Estimated by a model fitted to DFT

With ML-estimated HSE06, we obtain for an extra N atom between lattice sites and the Ge-on-Ga substitution side by side in ZB GaAs (remark: shallow levels aren't counted) a +1/0 transition level relative to the CBM (downward) of 1.14 eV.
With surrogate HSE06, we obtain for a nearest-neighbor pair of P at an O site and N in place of one O atom in m-HfO2 (remark: shallow levels aren't counted) a thermodynamic +2/0 level above the valence band of 2.97 eV.
Calculations on the nearest-neighbour configuration of interstitial Cr and Sn on the Si sublattice in quartz (SiO2) [P3221] with surrogate HSE06 yield a binding energy for Sn_Si(0) + Cr_i(0) → Sn_Si–Cr_i(0) of 1.58 eV.
With estimated HSE06, we obtain for Co at an interstitial site with Ge at a site normally held by Ga as its nearest neighbour in wurtzite GaN a binding energy (positive if they attract) (Ge_Ga(+1) + Co_i(+1) → Ge_Ga–Co_i(+2)) of -0.54 eV.
Calculations on rhenium at a boron site paired with an extra, interstitial iron atom in h-BN [P63/mmc] with ML-estimated HSE06 yield a binding energy at E_F = the conduction band's bottom of 2.37 eV.
With ML-predicted HSE06, we obtain for the Ga_La-Hf_La complex in hexagonal La2O3 [P-3m1] (remark: shallow levels aren't counted) a transition level for +1/-1 relative to the VBM of 4.29 eV.
Calculations on the C_O-V_O pair carrying total charge -2 in zircon, ZrSiO4 with surrogate HSE06 yield a kinetic barrier to long-range diffusion of 3.98 eV.
With ML-r2SCAN, we obtain for substitutional Sc on the Si sublattice diffusing with a Si vacancy [-2] in SiC [P63mc] (4H) a migration enthalpy of 3.6 eV.
With surrogate HSE06, we obtain for Zr on Ca's site next to interstitial Ca in fluorite CaF2 a stabilization energy of the pair in Zr_Ca(0) + Ca_i(+2) → Zr_Ca–Ca_i(+2) of 0.79 eV.
With estimated r2SCAN, we obtain for Sn migration by the interstitial mechanism in ZnSe [F-43m] (zinc-blende, charge +1) an energy barrier for diffusion (excluding formation) of 0.85 eV.
Calculations on Sb replacing a Ge atom beside C at a Ge site in diamond-cubic Ge with ML-HSE06 yield a fixed-charge binding energy (q = +1) of -0.05 eV.
Calculations on La substituting for Mg paired with Ti on the Mg site in rock-salt MgO with surrogate HSE06 (remark: shallow levels aren't counted) yield a transition level above valence band (+1/0) of 6.3 eV.
With estimated HSE06, we obtain for a complex of gallium substituting for oxygen and a S_O substitution in Cu2O [Pn-3m] a binding energy (positive if they attract) (Fermi level at the valence band's top) of 0.33 eV.
With ML-HSE06, we obtain for N on the O site beside a Lu_Si substitution in zircon-type HfSiO4 (remark: shallow levels aren't counted) a 0/-1 level relative to the VBM of 2.69 eV.
With ML-predicted HSE06, we obtain for the As_Zr-Si_Zr pair in monoclinic ZrO2 [P21/c] (remark: shallow levels aren't counted) a +1/-1 charge-state transition energy above the VBM of 3.22 eV.
With ML-HSE06, we obtain for the first-neighbour pair formed by the Zn_Y substitutional defect and the Ga-on-Y substitution in bixbyite Y2O3 (remark: shallow levels aren't counted) a ε(-1/-3) above the valence band maximum of 5.2 eV.
Calculations on Ti(B) diffusing via V(B) carrying total charge -2 in BAs (zinc-blende) with ML-r2SCAN yield a long-range migration barrier of 3.69 eV.
With ML-HSE06, we obtain for Re on Si's site next to Sn on Si's site in β-Si3N4 an energy gain upon Re_Si(0) + Sn_Si(0) → Re_Si–Sn_Si(0) of 0.15 eV.
Calculations on the +3 state of diffusing Br interstitials in GeO2 [P3121] (α-quartz) with surrogate r2SCAN yield an energy barrier for diffusion (excluding formation) of 1.18 eV.
Calculations on vacancy-mediated Sn diffusion in Si [Fd-3m] (diamond-cubic, on Si's site, paired with a vacancy of Si, charge +1) with estimated HSE06 yield a migration enthalpy of 1.76 eV.
Calculations on the Be_Si-O_N pair in orthorhombic Si2N2O with estimated HSE06 (remark: shallow levels aren't counted) yield a +1/0 ionization level above the VBM of 0.2 eV.
Calculations on a nickel interstitial beside antimony at an indium site in zinc-blende InP [F-43m] with ML-predicted HSE06 (remark: shallow levels aren't counted) yield a thermodynamic +1/0 level above the valence band of 1.28 eV.
Calculations on the 1NN complex of the Mo_Ga substitutional defect with Li substituting for Ga in beta-Ga2O3 with ML-estimated HSE06 yield a complex binding energy, Li_Ga(-2) + Mo_Ga(+2) → Li_Ga–Mo_Ga(0) of 1.9 eV.
Calculations on a complex of Na on the Al site and a Mn interstitial in sapphire (Al2O3) with surrogate HSE06 (remark: shallow levels aren't counted) yield a ε(0/-1) above the valence band maximum of 4.5 eV.
With estimated HSE06, we obtain for one Sr atom in place of a host Hf atom next to C occupying one Hf site in Hf0.5Zr0.5O2 in hafnia's polar orthorhombic form, with Hf and Zr in alternate (001) planes a fixed-charge binding energy (q = -4) of 0.17 eV.
Calculations on the Re-on-Ti substitution as a nearest neighbour of a single F atom replacing O in tetragonal SrTiO3 with estimated HSE06 yield a defect-pair binding energy for F_O(+1) + Re_Ti(-1) → F_O–Re_Ti(0) of -0.04 eV.
With ML-HSE06, we obtain for the nearest-neighbour pair of one Sn atom in place of a host Ga atom and the Zr-on-Ga substitution in crystalline InGaZnO4, with Ga and Zn ordered in rows a complex binding energy, Sn_Ga(+1) + Zr_Ga(+1) → Sn_Ga–Zr_Ga(+2) of -0.27 eV.
With ML-predicted HSE06, we obtain for Mn at a Zn site beside a Li_Zn substitution in wurtzite ZnO a binding energy of the pair in charge state +2 of 1.14 eV.
With surrogate HSE06, we obtain for Re on W's site next to Zr on W's site in bulk 2H-WSe2 (remark: shallow levels aren't counted) a ε(0/-1) referenced to the valence band edge of 0.17 eV.
With surrogate HSE06, we obtain for P on In's site next to Sn on In's site in bixbyite In2O3 [Ia-3] a defect-pair binding energy for P_In(+2) + Sn_In(+1) → P_In–Sn_In(+3) of -0.4 eV.
With ML-HSE06, we obtain for a nearest-neighbor pair of a vacant Ge site and a Sn atom occupying a Si site in zinc-blende SiGe (an ordered alloy) (remark: shallow levels aren't counted) a ε(-1/-2) − E_V of 0.71 eV.
With ML-estimated HSE06, we obtain for migration of interstitial Ru in BeO [P63mc] (wurtzite, charge +2) a hopping barrier for long-range diffusion of 2.37 eV.